Estimates, from a fitted model

# ML-estimated mean atomic volume [Å³]; ML-estimated compression modulus [GPa]
MgAg₂Ga | 16.97 78
TlH₂Hg₆S₄O₄N₂ | 18.70 39.8
RbH₈Se₄F (space group P2₁/c) | 17.29 10.7
Mg₃Al₂P₂H₁₈O₂₀ | 8.31 55
ZnPbO₃ | 12.30 155
Na₃NiAsCO₇ | 11.97 60
Hf₃BC | 14.92 179
SrZnSn | 27.8 42.4
Li₆PbO₅ | 9.62 80
Ba4HoB3O10 | 15.11 76
ordered Cd₀.₅Mg₀.₅SnAs₂ | 27.5 56
Al₁₇Rh₄Si₆Yb₅ | 17.37 108
RbSeO2F | 18.71 18.9
Ca₂Ru₃S₅ (space group Ibam) | 17.83 89
Rb₃CoF₆ (rubidium hexafluorocobaltate(III)) | 17.60 37.1
O6H4Cl5Mo2Se4 | 18.27 15.3
SiH₈C₄I₄ | 18.20 9.1
PdSiO₃ | 12.60 57
Li₃Cd₂IrO₆ | 10.63 99
Gd₂Ge₆B₄Pt | 15.33 134
SYSb₄ | 26.8 52
YPtRh2 | 16.78 180
Li₅CdC₅NCl₂O | 14.61 26.5
TbFe₂Si₂ | 15.35 128
Ta₃SbS₆ | 20.3 73
Sc₂As | 20.0 91
K₂SrP₂H₆O₈ | 12.71 29.8
RhCa₅Fe₆As₆ | 18.58 80
Er2Mg3Si2 | 21.5 68
Lu₃Si₂ClS₈ | 22.0 54
Cs2CuAs2P4O17 | 14.97 34.9
Rb2AlWI3O4 | 27.9 18.0